{"compound": "AlK5O4", "space_group": "P2_1/c", "system": "point defect V_O", "method": "ML-DD-RSH-CAM", "remark": "further charges may be stable", "transition level above valence band (+1/0) [eV]": 4.53}
{"compound": "IrCr5", "space_group": "P4/mmm", "system": "(102) surface plane", "method": "ML-r2SCAN", "work function [eV]": 4.27}
{"compound": "Ca2YBiO6", "space_group": "R3", "method": "ML-r2SCAN", "electronic permittivity": 4.10}
{"compound": "HfCu4Se4", "space_group": "P-4m2", "system": "(100) surface plane, from the bulk band edges", "method": "ML-HSE06", "ionization energy [eV]": 5.50}
{"compound": "stannite SnHgCu2S4", "system": "point defect Mg_Cu", "method": "ML-r2SCAN with HSE06 band edges", "remark": "further charges may be stable", "transition level above valence band (+1/0) [eV]": 0.69}
{"compound": "Ga12CaO19", "space_group": "P6_3/mmc", "method": "ML-HSE06", "electronic permittivity": 3.67}
{"compound": "Ga2CdSiN4", "space_group": "Pmn2_1", "method": "ML-r2SCAN+rVV10", "shear modulus [GPa]": 100}
{"compound": "Ca2BSbP2O10", "space_group": "P-1", "system": "calculated at 300 K", "method": "ML-r2SCAN", "isotopically pure lattice thermal conductivity [W/(m K)]": 2.06}
{"compound": "Ca2SiY2O7", "space_group": "P-42_1m", "system": "(201) surface plane, from the bulk band edges", "method": "ML-r2SCAN", "ionization energy [eV]": 5.95}
{"compound": "Al-terminated LiAlO2(101)/Bi(0001) interface", "method": "ML-r2SCAN+rVV10 with HSE06 band edges", "electron barrier [eV]": 3.04}
{"compound": "Os4ThLi2Si2P2", "space_group": "Immm", "method": "ML-r2SCAN", "estimated band gap [eV]": 0.00}
{"compound": "HfAu8Zn2", "space_group": "C2/m", "method": "ML-r2SCAN", "plasma frequency [eV]": 4.38}